Estimates only: a machine-learned model predicted what each named method would give, and no value below is a calculation or measurement. Some random noise has been added.

For the Cr(110)/rock salt-type NbN(110) junction incorporating an amount of F equivalent to 0.62 ML (remark: not checked against measurements), the relaxed separation energy per unit area expected from surrogate r2SCAN is 1.10 J/m2.
Within the surrogate r2SCAN approximation, the segregation energy (best interface site versus semiconductor bulk, negative values favour pile-up) for As on the Si sublattice at the interface of Si(111) with an overlayer of Gd5Si3 (remark: an idealized interface) takes the value -1.6 eV.
The entry for the N interstitial located at the Si3Ge(001)/amorphous Y2Zr2O7 boundary (remark: an idealized interface; a learned potential made the glass) records the surrogate r2SCAN interfacial dopant segregation energy as -1.4 eV.
With exchange and correlation described by surrogate HSE06, the binding energy (cost of moving the two defects far apart, all species neutral) for Ge with interstitial Cu sitting right next to substitutional Ga is 0.9 eV.
For reference, the surrogate HSE06 interstitial trapping energy (energy before capture minus energy after, neutral charge states throughout) for a single S4V defect in Ge after capturing S at an interstitial site is 1.86 eV.
The short answer is that the surrogate r2SCAN+rVV10 work of separation (relaxed separated slabs minus the joined interface, per unit area, with the impurity on its preferred side) for Pt(111) on β-YF3-type YF3(010) with an amount of F equivalent to 0.80 ML trapped beneath the film (remark: this method failed a lab check: a work of adhesion's change between two substrates) is 0.6 J/m².
Estimated interfacial segregation energy (energy at the preferred interface site, taking the semiconductor interior as zero) for P substituting for Ge at an interface site in the Cr3Ge/Ge(111) stack (remark: an idealized interface) (surrogate r2SCAN): -2.7 eV.
As for a complex of the Li_i defect and vanadium at a site normally held by Ga at nearest-neighbour separation in GaSb, the pair dissociation energy (energy needed to split the neutral pair into isolated neutral defects) with surrogate HSE06 comes out at 0.99 eV.
